Calculated results with some random noise added

Crystal & Space group & Case & Functional & Remark & Result \\
\hline
Si-I & - & C at an interstitial site adjacent to a single As atom replacing Si & approximate HSE06 & - & binding energy (positive if they attract) (As_Si(+1) + C_i(-1) → As_Si–C_i(0)) 0.55 eV \\
ferroelectric orthorhombic HfO2 & - & Al_Hf substitution paired with substitutional Mg on the Hf sublattice & approximate HSE06 & the host may rearrange around Al_Hf–Mg_Hf(0); the host may rearrange around Mg_Hf(0) & binding energy (positive if they attract) (between neutral defects) 1.35 eV \\
wurtzite GaN & - & C_N-F_i complex & approximate HSE06 & C_N–F_i(+1) can rearrange into a lower defect; the host may rearrange around C_N–F_i(+1); C_N–F_i can rearrange into a lower defect; F_i can rearrange into a lower defect & charge-conserving binding energy for C_N(0) + F_i(+1) → C_N–F_i(+1) 1.9 eV \\
HfZrO4 & Pc & Al_Hf-Ti_Hf pair, an ordered alloy & approximate HSE06 & Al_Hf–Ti_Hf can rearrange into a lower defect & binding energy (positive if they attract) (Fermi level at the conduction band's bottom) -0.25 eV \\
4H-SiC & - & 1NN complex of the P-on-Si substitution with one Be atom in place of a host Si atom & approximate HSE06 & - & binding energy for Be_Si(-1) + P_Si(+1) → Be_Si–P_Si(0) 0.66 eV \\